MgAc2S4 (Fd-3m, #227), Al substitutional on Mg (AlMg) / ML-HSE06 (remark: further charges may be stable) / transition level below conduction band (+1/0) 0.05 eV
BaCaBe4N4 (I4/mmm), Al on Be's site / ML-r2SCAN+rVV10 with HSE06 band edges (remark: further charges may be stable) / transition level below conduction band (+1/0) 0.10 eV